Approximate values from a learned model for real and hypothetical materials (not first-principles results).

Q: What does ML-r2SCAN with HSE06 band edges give for hydrogen at an interstitial site (H_i) in Zr3GeO8 [I-42m] (at the chemical potential limit most favorable to the defect) (remark: further charges may be stable)?
A: The defect formation energy E^f for a mid-gap Fermi level is 1.13 eV.

Q: What does an ML model of the study of a defect (r2SCAN, against HSE06's band edges) give for the oxygen self-interstitial (O_i) in cubic pyrochlore Sc2Ge2O7 (remark: further charges may be stable)?
A: The defect formation enthalpy at mid-gap EF under the growth conditions most favourable to the defect is 3.57 eV.

Task: estimate the ML-r2SCAN with HSE06 band edges result for interstitial H in Ba2MgH6 [P63mc] (in the growth that favours it most) (remark: further charges may be stable).
Answer: defect formation energy E^f for a mid-gap Fermi level 0.90 eV

Task: estimate the ML-r2SCAN+rVV10 with HSE06 band edges result for an aluminum-for-zinc substitution (Al_Zn) in Mn2Be7ZnCd4Te14 [P3] (at the chemical potential limit most favorable to the defect) (remark: further charges may be stable).
Answer: defect formation energy E^f for a mid-gap Fermi level 0.47 eV

Q: What does ML-r2SCAN with HSE06 band edges give for Fe on V's site in Ca3V2O8 [R-3c] (in the growth that favours it most) (remark: further charges may be stable)?
A: The defect formation energy E^f for a mid-gap Fermi level is 1.22 eV.

Q: What does ML-r2SCAN with HSE06 band edges give for a carbon-for-oxygen substitution (C_O) in Ba2Nb2O7 [Cmc2_1] (at the chemical potential limit most favorable to the defect) (remark: further charges may be stable)?
A: The defect formation energy E^f for a mid-gap Fermi level is 2.33 eV.

Q: What does ML-r2SCAN with HSE06 band edges give for a fluorine-for-oxygen substitution (F_O) in MgBe3O4 [P6_3mc] (at the chemical potential limit most favorable to the defect) (remark: further charges may be stable)?
A: The defect formation energy E^f for a mid-gap Fermi level is 0.14 eV.

Q: What does ML-r2SCAN with HSE06 band edges give for a chlorine-for-oxygen substitution (Cl_O) in Ca2Ge3O8 [C2/m] (at the chemical potential limit most favorable to the defect) (remark: further charges may be stable)?
A: The defect formation energy E^f for a mid-gap Fermi level is 1.32 eV.

Task: estimate the ML-r2SCAN with HSE06 band edges result for a fluorine-for-oxygen substitution (F_O) in CaTe2O5 [P2_1/c] (at the chemical potential limit most favorable to the defect) (remark: further charges may be stable).
Answer: defect formation energy E^f for a mid-gap Fermi level 0.72 eV

Q: What does ML-r2SCAN+rVV10 with HSE06 band edges give for interstitial Sn in Pd3P2S8 [P-3m1] (in the growth that favours it most) (remark: further charges may be stable)?
A: The defect formation energy E^f for a mid-gap Fermi level is 1.97 eV.

Task: estimate the ML-r2SCAN with HSE06 band edges result for Sb vacancy in TlAl3Sb4 [P-43m] (in the growth that favours it most) (remark: further charges may be stable).
Answer: defect formation energy E^f for a mid-gap Fermi level 2.75 eV

Task: estimate the ML-r2SCAN with HSE06 band edges result for a sulfur-for-oxygen substitution (S_O) in TiTc3O6 [R-3] (at the chemical potential limit most favorable to the defect) (remark: further charges may be stable).
Answer: defect formation energy E^f for a mid-gap Fermi level 1.84 eV

Q: What does an ML model of the study of a defect (r2SCAN, against HSE06's band edges) give for silver at an interstitial site (Ag_i) in Mg2Ti3O8 [P6_3mc] (remark: further charges may be stable)?
A: The defect formation enthalpy at mid-gap EF under the growth conditions most favourable to the defect is 1.78 eV.

Q: What does ML-r2SCAN+rVV10 with HSE06 band edges give for Ni on Cu's site in Cu3PS4 [I-42m] (in the growth that favours it most) (remark: further charges may be stable)?
A: The defect formation energy E^f for a mid-gap Fermi level is 0.77 eV.

Task: estimate the ML-r2SCAN with HSE06 band edges result for a fluorine-for-oxygen substitution (F_O) in CaMg14ZnO16 [P4/mmm] (at the chemical potential limit most favorable to the defect) (remark: further charges may be stable).
Answer: defect formation energy E^f for a mid-gap Fermi level 0.62 eV

Q: What does ML-r2SCAN with HSE06 band edges give for Se on S's site in Li2Ga2Se3S [C2] (in the growth that favours it most) (remark: further charges may be stable)?
A: The defect formation energy E^f for a mid-gap Fermi level is -0.08 eV.